Properties predicted by machine learning for known or invented materials (not simulated directly)

Fm-3m SrO(100) on P63/mmc WS2(0001) by ML-r2SCAN+rVV10 (remark: this method failed a lab check) → work of separation W_sep 0.4 J m⁻²
cubic GaSb (100) on a tetragonal WSi2 (001) substrate, fit 3 by ML-r2SCAN+rVV10 (remark: this method failed a lab check) → work of separation W_sep 1.9 J m⁻²
L21 Co2FeAl (100) on a cubic ScAs (100) substrate by ML-r2SCAN+rVV10 (remark: this method failed a lab check) → work of separation W_sep 3.1 J m⁻²
hexagonal MoSe2 (0001) on a monoclinic Ga2O3 (100) substrate, fit 2 by ML-r2SCAN+rVV10 (remark: this method failed a lab check) → work of separation W_sep 0.4 J m⁻²
trigonal SnSe2 (0001) on an orthorhombic Ca2Ge (100) substrate by ML-r2SCAN+rVV10 (remark: this method failed a lab check) → work of separation W_sep 1.4 J m⁻²
orthorhombic Ag3Sn (001) on a wurtz-stannite AgCd2GaS4 (100) substrate, fit 2 by ML-r2SCAN+rVV10 (remark: this method failed a lab check) → work of separation W_sep 0.8 J m⁻²
hexagonal Re (10-11) on a pyrochlore Bi2Ru2O7 (100) substrate by ML-r2SCAN+rVV10 (remark: this method failed a lab check) → work of separation W_sep 3.3 J m⁻²
I41md NbAs(001) on I-42d CuGaSe2(103) by ML-r2SCAN+rVV10 (remark: this method failed a lab check) → work of separation W_sep 2.7 J m⁻²
tetragonal Cu2HgGeS4 (001) on a rock-salt InTe (100) substrate, fit 2 by ML-r2SCAN+rVV10 (remark: this method failed a lab check) → work of separation W_sep 0.5 J m⁻²
cubic Mg2Sn (111) on a tetragonal LaCuOS (001) substrate by ML-r2SCAN+rVV10 (remark: this method failed a lab check) → work of separation W_sep 1.4 J m⁻²
ε-ZnO2H2 (010) on a hexagonal V2AlC (0001) substrate, fit 2 by ML-r2SCAN+rVV10 (remark: this method failed a lab check) → work of separation W_sep 2.8 J m⁻²
Pm-3m NbIr3(100) on Fm-3m TbTe(100), fit 2 by ML-r2SCAN+rVV10 (remark: this method failed a lab check) → work of separation W_sep 3.0 J m⁻²